{"compound": "Pr3Pb4Sn4", "space_group": "P21, No. 4", "method": "ML-DFT-r2SCAN", "electrical resistivity at 300 K [μΩ cm]": 70}
{"compound": "LaScO3/KTaO3 on Ba0.5Sr0.5Zr0.25Hf0.75O3(001)", "method": "an ML model of a dielectric-dependent hybrid+SOC", "remark": "this method failed a lab check", "valence band discontinuity ΔE_v (positive if higher in LaScO3) [eV]": -0.16}
{"compound": "Mg3CN(100) surface", "space_group": "Pm-3m, No. 221", "method": "an ML model of the study of adsorption in HSE06 (starting from r2SCAN's structures)", "hybrid-DFT (HSE06) adsorption energy for *H [eV]": -1.27}
{"compound": "I4/mcm Pt3Ge(101) on I4/mcm TlInTe2(100)", "method": "ML-r2SCAN+rVV10 with HSE06 band edges", "remark": "this method failed a lab check", "n-type SBH [eV]": 0.23}
{"compound": "film of trigonal BaMg2P2(0001) on hexagonal WS2(0001)", "method": "ML-r2SCAN+rVV10", "remark": "this method failed a lab check", "interface separation energy [J m-2]": 0.42}
{"compound": "non-crystalline silicon strontium tantalum oxynitride (Sr/(Si+Sr+Ta) = 0.4, Ta/(Si+Sr+Ta) = 0.15, N/(N+O) = 0.26)", "method": "an ML model of a learned potential", "specific mass [g/cm3]": 4.36}
{"compound": "In-doped Cu at 450 K", "method": "ML-DFT-r2SCAN", "ΔG_seg at grain boundaries [eV]": -0.57}
{"compound": "C19F15N3O", "space_group": "P-1, No. 2", "method": "ML-r2SCAN+rVV10", "effective mass of electrons [m_e]": 5.7}
{"compound": "ScAsO3(0001) surface", "space_group": "P6322, No. 182", "method": "ML-r2SCAN+rVV10", "ionisation energy [eV]": 6.09}
{"compound": "non-crystalline Ga0.27Si0.13Te0.07S0.53", "method": "ML-r2SCAN+rVV10", "remark": "a learned potential made the glass", "Young's modulus of elasticity [GPa]": 30.5}
{"compound": "ordered VTe0.0625Se0.9375", "space_group": "Fmm2, No. 42", "method": "ML-DFT-HSE06", "electronic part of the relative permittivity (ε_el)": 9.8}
{"compound": "TiAsTe4", "space_group": "C2/m, No. 12", "method": "ML-r2SCAN+rVV10", "predicted energy gap [eV]": 0.00}
{"compound": "Mo2N on a GaN(000-1) substrate", "method": "ML-DFT-r2SCAN", "specific interfacial energy [J m-2]": 1.16}
{"compound": "Ir3Zn/amorphous SiO2", "method": "ML-DFT-r2SCAN", "remark": "a learned potential made the glass; this method failed a lab check", "effective work function of the metal on the dielectric [eV]": 4.40}
{"compound": "film of tetragonal InBi(001) on hexagonal WC(10-10), coincidence cell 3", "method": "ML-r2SCAN+rVV10", "remark": "this method failed a lab check", "interface separation energy [J m-2]": 1.22}
{"compound": "CaHf2O5", "space_group": "P21/c, No. 14", "method": "ML-PBEsol+U", "static dielectric constant ε_0": 22.1}
{"compound": "Na2ZnGeTe4", "space_group": "Pna21, No. 33", "method": "ML-DFT-HSE06", "enthalpy of formation [eV/atom]": -0.60}
{"compound": "Li5AlPb2", "space_group": "I4/mcm", "system": "(101) surface", "method": "an ML model of the study of adsorption in HSE06 (starting from r2SCAN's structures)", "hybrid-DFT (HSE06) adsorption energy for *H [eV]": -0.32}
{"compound": "Er2Ni2In(111) surface", "space_group": "Cmmm, No. 65", "method": "ML-RPBE", "RPBE ΔE_ads(*N) [eV]": -0.67}
{"compound": "Co2Fe7", "space_group": "P-3m1, No. 164", "method": "ML-DFT-r2SCAN", "unscreened plasma frequency [eV]": 6.29}
{"compound": "BaZrF6", "space_group": "Cmme, No. 67", "system": "point defect Ba_i", "method": "ML-DFT-HSE06", "remark": "further charges may be stable", "(+/0) level relative to the valence band maximum [eV]": 7.89}
{"compound": "Cd3BeSe4(321) surface", "space_group": "I-42m, No. 121", "method": "ML-DFT-r2SCAN", "ionisation energy [eV]": 6.01}
{"compound": "NaBa4SbTe3", "space_group": "P3m1, No. 156", "method": "ML-DFT-HSE06", "predicted energy gap [eV]": 1.66}
{"compound": "Yb3Ge5 on a ZnO(000-1) substrate", "method": "ML-r2SCAN with HSE06 band edges", "remark": "this method failed a lab check", "n-type SBH [eV]": 0.04}
{"compound": "Cd3S", "space_group": "Cmcm, No. 63", "method": "ML-r2SCAN+rVV10", "G [GPa]": 19.0}
{"compound": "bilayer YS2Se", "method": "ML-r2SCAN+rVV10", "remark": "this method failed a lab check", "separation work [J m-2]": 0.359}
{"compound": "HfMg6C2O12", "space_group": "I4/mmm, No. 139", "method": "ML-DFT-r2SCAN", "static dielectric constant ε_0": 12.5}
{"compound": "C10H10OS", "space_group": "P-1", "system": "(010) surface, from the bulk band edges", "method": "ML-r2SCAN+U", "ionisation energy [eV]": 5.13}
{"compound": "crystalline Si3AlC4/amorphous HfO2", "method": "ML-DFT-r2SCAN", "remark": "a learned potential made the glass; this method failed a lab check", "effective work function of the metal on the dielectric [eV]": 3.70}
{"compound": "SrBiO(PO4)", "space_group": "P-1, No. 2", "system": "at T = 300 K", "method": "ML-DFT-r2SCAN", "phonon thermal conductivity of the isotopically pure crystal [W/m·K]": 2.46}
{"compound": "Cd(0001)/CeO2(111) (fluorite structure)", "method": "ML-r2SCAN+rVV10", "remark": "this method failed a lab check", "work of interfacial separation per unit area [J m-2]": 0.78}
{"compound": "1L ZrS3 in contact with Au(100)", "method": "ML-r2SCAN+rVV10 with HSE06 band edges", "remark": "this method failed a lab check", "n-type SBH [eV]": 0.17}